At the ML-r2SCAN+rVV10 level, triclinic KRb2SrCu3Bi [P1, triclinic] shows an estimated bandgap energy of 0.0 eV.

According to ML-r2SCAN on a learned potential's paths, tungsten vacancy migration in cubic TaW3 [Fm-3m, cubic] (path: the easiest) has a migration barrier Em of 2.7 eV.

According to an ML model of a dielectric-dependent hybrid+SOC, the La0.5Bi0.5Sc0.5In0.5O3/NaSbO3 heterojunction on a (001) NdInO3 substrate (remark: this method failed a lab check) has a valence-band edge of La0.5Bi0.5Sc0.5In0.5O3 above that of NaSbO3 of 1.1 eV.

At the ML-r2SCAN meta-GGA level, triclinic Na3Al4Si7GeAs13 [P-1, triclinic] shows a r2SCAN-calculated ε_inf of 9.

At the ML model of a learned potential level, a-Sn16As37Sb47 shows a volumetric mass density of 5.7 g/cm^3.

According to ML-r2SCAN meta-GGA, Ti3Nb on amorphous HfSiO4 with 2 O/nm² between them (remark: a learned potential made the glass) has an ideal work of separation with unrelaxed surfaces of 2.8 J/m2.

At the ML-r2SCAN+rVV10 level, a-Al0.43Si0.39La0.18O0.678N0.678 (remark: a learned potential made the glass) shows a volumetric mass density of 3.8 g/cm^3.

According to ML-r2SCAN+rVV10, the Ni2Si(101) (Pnma)/Mo2N(100) (I41/amd) interface, lattice match 4 (remark: this method failed a lab check) has a separation work of 3.6 J/m2.